A fitted model's guesses for real and hypothetical materials (not calculations).

ML-r2SCAN+rVV10 gives Li2LaInI4Br4 [P2/m, #10] a density of 4.46 g/cm³.
ML-DFT-r2SCAN predicts that La2Pd4AgSb3 [P-4m2, #115] has a density of 8.74 g/cm³.